# Values estimated by a neural network (not first-principles results)

When the SiGe3/a-Zr0.6Pr0.4O1.8 interface is calculated with ML-r²SCAN with hybrid band edges (remark: a learned potential made the glass; this method failed a lab check; 4f levels left out), the CBO (Zr0.6Pr0.4O1.8 − SiGe3) is 2.21 eV.
When an Ag-on-Be antisite in Ag1 Be2 Ga1 Se4 (I-4, no. 82) (under the most favorable growth conditions for the defect) is calculated with ML-r²SCAN with HSE06 band edges (remark: further charges may be stable), the formation energy for EF in the middle of the band gap is -0.03 eV.
When triclinic Hf9Al7Cr3B14 (P-1, #2) is calculated with ML-r²SCAN, the formation enthalpy is -0.70 eV per atom.
We ran ML-r²SCAN on triclinic CsGeBrF10 (P-1, #2) and found that its K0 is 12.9 GPa.